Neural-network predictions for known or invented materials (not simulated directly).

| crystal | space group | case | method | result |
|---|---|---|---|---|
| MnInSi | Pnma | (110) surface | ML-RPBE | RPBE adsorption energy of N -0.26 eV |
| orthorhombic FeNi3B2 (iron nickel boride) | Fmm2 | (110) face | ML-RPBE | RPBE Ead(OH) -0.41 eV |
| orthorhombic Y-Pt-Al compound Y4Pt9Al24(001) surface | Amm2 | - | an ML model of the study of adsorption in HSE06+D4 (starting from r2SCAN's structures) | adsorption energy E_ads of OH calculated using HSE06 with the D4 dispersion correction -1.73 eV |
| hexagonal Au-Sn compound Au10Sn3(10-10) surface | P6_3/m | - | an ML model of the study of adsorption in HSE06+D4 (starting from r2SCAN's structures) | adsorption energy of oxygen from HSE06 with the D4 dispersion correction 1.82 eV |
| orthorhombic Cu3Sb (copper antimonide) | Pmmn | (001) face | an ML model of the study of adsorption in HSE06+D4 (starting from r2SCAN+rVV10's structures) | adsorption energy of oxygen from HSE06 with the D4 dispersion correction 1.38 eV |
| monoclinic Cu2In2GeSiS8(10-1) surface | C2 | - | an ML model of the study of adsorption in HSE06+D4 (starting from r2SCAN's structures) | adsorption energy E_ads of CO calculated using HSE06 with the D4 dispersion correction -0.80 eV |
| trigonal Zr2TiC3 (zirconium titanium carbide) | P-3m1 | (10-12) face | ML-RPBE | RPBE adsorption energy of N -0.36 eV |
| Nb2Co5ZnB2 | P4/mbm | (211) surface | ML-RPBE | RPBE adsorption energy of H -0.74 eV |
| monoclinic Cu-Al compound Cu5Al(001) surface | C2/m | - | an ML model of the study of adsorption in HSE06+D4 (starting from r2SCAN's structures) | adsorption energy of hydrogen from HSE06 with the D4 dispersion correction -0.23 eV |
| cubic Fe-Ga-Al compound Fe7Ga4Al4(110) surface | P-43m | - | ML-BEEF-vdW, on RPBE's structures | E_ads(H) from BEEF-vdW -0.43 eV |
| Fe2CoSb5Ir2 | I222 | (010) surface | ML-RPBE | RPBE adsorption energy of H -0.30 eV |
| YNiGe | Pnma | (101) surface | ML-r2SCAN | ΔE_O* (r2SCAN) -1.90 eV |
| MgSiAs2 | I-42d | (110) surface | an ML model of the study of adsorption in HSE06 (starting from r2SCAN's structures) | hybrid-DFT (HSE06) adsorption energy for *H 0.07 eV |
| MgO (magnesium oxide) | - | (100) face | an ML model of the study of adsorption in HSE06+D4 (starting from r2SCAN's structures) | adsorption energy of fluorine from HSE06 with the D4 dispersion correction 1.82 eV |
| hexagonal Pt3S4 (platinum sulfide) | P6_3/m | (12-30) face | ML-RPBE | RPBE Ead(OH) 0.51 eV |
| tetragonal CeCo9Si4 (cerium cobalt silicide) | I4/mcm | (110) face | ML-RPBE | RPBE Ead(OH) -1.18 eV |